Surrogate-model predictions

bixbyite In2O3, B on In's site next to Mg on In's site / ML-HSE06 / binding energy (positive if they attract) (B_In(0) + Mg_In(-1) → B_In–Mg_In(-1)): 0.07 eV
diamond, F substituting for C next to a Mn interstitial / ML-predicted HSE06 / defect-pair binding energy for F_C(-1) + Mn_i(0) → F_C–Mn_i(-1): 6.49 eV
alpha-quartz SiO2, zirconium replacing a silicon atom beside an O_Si substitution / ML-estimated HSE06 / pair binding energy (O_Si(+1) + Zr_Si(0) → O_Si–Zr_Si(+1)): 1.01 eV
NiSi, vacancy-mediated La_Si (V_Si partner), orthorhombic / ML-r2SCAN / migration barrier: 2.28 eV
silicon, Sb_Si-Cu_i complex / surrogate HSE06 (remark: shallow levels aren't counted) / transition level above valence band (+2/+1): 0.63 eV
crystalline InGaZnO4, with Ga and Zn ordered in rows, first-neighbour pair formed by substitutional Si on the Zn site and the Zr-on-In substitution / estimated HSE06 / complex binding energy for total charge +3: -0.42 eV
Al2O3 (C2/m), As migration by the interstitial mechanism, θ-phase, charge 0 / ML-predicted r2SCAN / kinetic barrier to long-range diffusion: 0.23 eV
β-Ga2O3 (C2/m), zinc in place of one gallium atom next to interstitial copper / ML-estimated HSE06 / equilibrium binding energy at the host's own trapped hole's level: 0.16 eV
fluorite CeO2, Zr_Ce substitutional defect directly beside an extra O atom between lattice sites / ML-estimated HSE06 (remark: shallow levels aren't counted) / charge transition level (0/-2) below the conduction band minimum: 1.15 eV
monoclinic HfO2, Ta at a Hf site beside an I_O substitution / ML-predicted HSE06 / binding energy (positive if they attract) (I_O(-1) + Ta_Hf(-1) → I_O–Ta_Hf(-2)): 0.91 eV
ZnTe (F-43m), Ga on Te moving with a neighbouring V_Te in charge state +1, zinc-blende / estimated HSE06 / activation energy for migration: 1.67 eV
monoclinic ZrO2, one Sc atom in place of a host Zr atom adjacent to the V_Zr defect / ML-predicted HSE06 / binding energy evaluated at the host's own trapped hole's level: -0.36 eV
α-quartz GeO2, Na_Ge-C_i complex / ML-HSE06 / fixed-charge binding energy (q = +1): 4.02 eV
bixbyite Y2O3 (Ia-3), diffusion of interstitial vanadium, charge state +3 / surrogate DFT (r2SCAN) / migration barrier: 1.96 eV
hexagonal La2O3, Sc on the La sublattice as a nearest neighbour of Nb occupying one La site / ML-estimated HSE06 / complex binding energy, Nb_La(0) + Sc_La(0) → Nb_La–Sc_La(0): 0.21 eV
wurtzite AlN, nearest-neighbor pair of Cd on the Al site and As on the N site / surrogate HSE06 / complex binding energy with E_F at the conduction band's bottom: -0.01 eV
CdTe, N_Te bound to a nearest-neighbour Te vacancy carrying total charge +1, zinc-blende / ML-predicted r2SCAN / hopping barrier for long-range diffusion: 1.54 eV
β-SiC, Cl in place of one C atom next to a C vacancy / ML-HSE06 (remark: shallow levels aren't counted) / position of the +4/+3 level above the VBM: 0.25 eV
bulk hexagonal BN, Ag on B's site next to Ta on B's site / estimated HSE06 / binding energy (positive if they attract) (Ag_B(-1) + Ta_B(+1) → Ag_B–Ta_B(0)): 3.36 eV
zinc-blende ZnS (F-43m), P at a site normally held by S and the Al-on-Zn substitution side by side / ML-predicted HSE06 / binding energy (positive if they attract) (Al_Zn(+1) + P_S(0) → Al_Zn–P_S(+1)): 0.22 eV
tetragonal rutile SnO2, complex of Ca at a site normally held by Sn and the Mg-on-Sn substitution at nearest-neighbour separation / ML-estimated HSE06 / energy gain upon Ca_Sn(-1) + Mg_Sn(-1) → Ca_Sn–Mg_Sn(-2): 0.81 eV
orthorhombic Si2N2O, 1NN complex of Mo substituting for Si with the C-on-O substitution / surrogate HSE06 / binding energy of the neutral pair: 2 eV
anatase TiO2, one C atom in place of a host O atom with the Nb-on-Ti substitution as its nearest neighbour / estimated HSE06 / binding energy with pair and constituents neutral: 0.74 eV
rock-salt MgO, Be on Mg's site next to a vacancy of O / ML-HSE06 / binding energy for all-neutral constituents: 0.21 eV